None of the values below was calculated or measured; each is a machine-learned estimate of what the named method would yield. Some random noise has been added.

Note on one Mn atom in an interstitial position where amorphous Y2Zr2O7 meets Si3Ge(001) (remark: an idealized interface; a learned potential made the glass): segregation energy (negative when the best interface site is more stable than a site inside the semiconductor) with ML-predicted r2SCAN is 0.1 eV.
If ML-predicted HSE06 is used for substitutional Pd on the B site directly beside one Cu atom in an interstitial position in BAs (remark: all defects neutral), the resulting pair binding energy is 1.5 eV.
The short answer is that the ML-predicted r2SCAN+rVV10 relaxed separation work (lower of the values for leaving the impurity on the film or on the substrate) for the interface between TiN(001) and polar orthorhombic hafnia-type ZrO2(210) containing 0.38 ML of O (remark: this method failed a lab check: a work of adhesion's change between two substrates) is 1.3 J/m².
The table lists the ML-predicted r2SCAN segregation energy (best interface site versus semiconductor bulk, negative values favour pile-up) for the PdCu3/Si(110) interface with a single Zr interstitial (remark: an idealized interface) as -3.12 eV.
The binding energy for the nearest-neighbour configuration of the In-on-Zn substitution and the Zn interstitial in ZnS (remark: all defects neutral), according to ML-predicted HSE06, is about 0.2 eV.
Method: ML-predicted r2SCAN; property: minimum segregation energy (interface minus semiconductor interior, at the most favourable site); structure: the amorphous Y0.6B0.4O1.5/Si(001) heterointerface hosting substitutional Bi on the Si site (remark: an idealized interface; a learned potential made the glass); value: -0.63 eV.
The ML-predicted HSE06 prediction for the binding energy (separated minus paired, all defects neutral) of the Zn_i defect next to the Cr-on-Ge substitution in SiGe, ordered as zinc blende (the real alloy is random) is 2.34 eV.
At the ML-predicted r2SCAN+rVV10 level, the relaxed adhesion energy (work per area to split the interface, minimized over which surface keeps the impurity) for Ta(110) in contact with MoSi-ended A15-type Mo3Si(001) across an interface containing 12.6 atoms/nm² of Si (remark: this method has passed no lab check, and failed one on pairs that react) is 3.5 J/m².
According to ML-predicted r2SCAN+rVV10, the relaxed separation energy per unit area for TiC(110) (rock salt structure) coated with Ba(110), with an amount of N equivalent to 1.67 ML at the boundary (remark: this method has passed no lab check, and failed one on pairs that react) equals 2.6 J/m2.
In the ML-predicted r2SCAN+rVV10 description of TiN(001) in contact with tetragonal zirconia-type HfO2(101) across an interface containing 13.4 atoms/nm² of F (remark: this method failed a lab check: a work of adhesion's change between two substrates), the relaxed interfacial work of separation is 0.26 J/m².
Checked the ML-predicted r2SCAN interfacial segregation energy (energy at the preferred interface site, taking the semiconductor interior as zero) for the Cr_i defect at the interface of Si(001) with an overlayer of amorphous TaYO4 (remark: an idealized interface; a learned potential made the glass) and got 0.53 eV.
In ML-predicted HSE06, the defect-pair binding energy (all species neutral, positive for attraction) associated with the product of an extra O atom between lattice sites falling into a vacancy left by a missing O atom in Hf0.5Zr0.5O2 in hafnia's polar orthorhombic form, with Hf and Zr in alternate (001) planes is 7.56 eV.
This section concerns the Ni interstitial at the boundary between Ge(001) and a film of Ir2Si (Co2Si type) (remark: an idealized interface), whose interfacial dopant segregation energy in ML-predicted r2SCAN is about -1.82 eV.
System: a film of Fe(110) on BaO-ended cubic perovskite-type BaTiO3(001) with S at 2/3 monolayer coverage at the interface (remark: not checked against measurements); functional: ML-predicted r2SCAN; relaxed separation work: 0.1 J/m2.
